Estimates from a network trained on simulations (not simulated directly).

With ML-r²SCAN+U, we obtain for KPbCrF₆ (#143) an electron mass (in the ab plane) of 3 m_e. Calculations on Na₂TeF₆ (#136) with ML-r²SCAN+U yield an electron mass (in the ab plane) of 2.5 m_e. With ML-r²SCAN, we obtain for RaRuTeO₆ (#149) an electron mass (in the ab plane) of 13 m_e. Calculations on Na₃Mg₃MnO₈ (#166) with ML-r²SCAN+U yield an electron mass (in the ab plane) of 1.8 m_e. With ML-r²SCAN, we obtain for Ca₂ZrF₈ (#121) an electron mass (in the ab plane) of 12 m_e. Calculations on ZnBeTe₂ (#156) with ML-r²SCAN yield an electron mass (in the ab plane) of 0.4 m_e. With ML-r²SCAN, we obtain for BaRuSeO₆ (#149) an electron mass (in the ab plane) of 9 m_e. Calculations on La₇Pm₂MoBr₁₈ (#148) with ML-r²SCAN+rVV10 yield an electron mass (in the ab plane) of 8 m_e.